Estimates, from a fitted model

Columns: ML-estimated elastic constant C12 [gigapascals]; ML-estimated compression modulus [GPa]; ML-estimated thermal conductivity k [W/(m K)]
Nb0.64Mo0.36 | 143 207 90
Rb2AgBiBr6 | 18.4 23.4 0.37
Co0.98Au4.02 | 141 164 53
cubic Nd0.9975Al0.0025 [Fd-3m] | 24.3 32.7 11
Tl2Br6Se | 14.6 19.3 0.47
Sn136Y24 | 47.1 55 22
CrGe2 | 40.5 118 3.9
Nb0.93Si0.07 | 139 185 14
rhombohedral Mn0.294Ge0.686Mg0.01Ca0.01CO3 [R-3c] | 70 68 4.1
Zr2Al0.8Si0.2 | 76 105 12
W2Nb | 198 281 67
Re0.42Co0.58 | 219 298 27
LuNO4 | 47.4 90 3.7
Ag0.95Au0.05 | 92 108 330
BaBCl5 | 15.0 19.6 0.9
Zr0.94Ti0.06C0.94 | 101 221 28